A fitted model's guesses for known or invented materials (not first-principles results):

compound	symmetry	theory	vibrational contribution to the free energy at 50 K [meV/atom]
monoclinic Sr₂GaNbO₆	C2/m	ML-r2SCAN	59.3
tetragonal YZn₂Si₂	I4/mmm	ML-r2SCAN	34.5
rhombohedral cadmium fluoride	R3̄m	ML-r2SCAN+U+rVV10	41.5
orthorhombic Hf₆Sn₄B	Pnma	ML-r2SCAN	29.6
monoclinic Nd₂MgGeO₆	P2₁/c	ML-r2SCAN	65.5
tetragonal Cs₂NiSe₁₆	P42₁2	ML-r2SCAN+rVV10	22.7
monoclinic Ag₃TaTeSe₂S	Cm	ML-r2SCAN	23.6
rhombohedral K₃(CO₃)F	R3̄c	ML-r2SCAN	68.8
Sc2TiS5	Cmcm	ML-r2SCAN	42.0
La5Si4	P41212	ML-r2SCAN	26.3
AlSb	F-43m	ML-r2SCAN+rVV10	36.3
monoclinic Ca₂CrTaO₆	C2/m	ML-r2SCAN+U	65.7
SrCoP2O7	P-1	ML-r2SCAN+U	88.3
monoclinic magnesium hydrogen sulfate	P2₁/c	ML-r2SCAN	130.9
MoBr2	R3m	ML-r2SCAN+rVV10	27.6
monoclinic Mg₃Ti₃CdWO₁₂	C2/c	ML-r2SCAN	69.0
MnGeO2	P1	ML-r2SCAN+U	53.5
trigonal sodium hexabromoplatinate(IV)	P3̄m1	ML-r2SCAN+U	21.4
cubic La₃Ru₅S₁₂	I4̄3m	ML-r2SCAN	42.1
tetragonal PrAsS₄	I4₁/a	ML-r2SCAN	38.1
triclinic MgZn₂Ga₂N₄	P1̄	ML-r2SCAN	67.8
monoclinic Nb₂CuSe₂Te₄	C2/m	ML-r2SCAN+rVV10	25.3
monoclinic Ba₂SrCrO₆	C2/m	ML-r2SCAN	52.8
cubic Na₃Dy₄AgCu₂₄O₃₂	Im3̄	ML-r2SCAN+U	57.4
monoclinic SrPrTlAs₂S₂	Pm	ML-r2SCAN+rVV10	24.4
orthorhombic Mg₂(BO₃)F	Pnma	ML-r2SCAN	91.4
rhombohedral Nb₇Rh₆	R3̄m	ML-r2SCAN	29.1
hexagonal Ti₂GeC	P6₃/mmc	ML-r2SCAN	60.7
hexagonal Y₂NiGa₃	P6₃/mmc	ML-r2SCAN	26.3
hexagonal Ba₅Zr₃Si₂O₁₅	P6̄	ML-r2SCAN	63.5
monoclinic BiScSe₃	P2₁/m	ML-r2SCAN+rVV10	23.3
trigonal Sn₂FeMnO₆	P3̄m1	ML-r2SCAN+U	62.5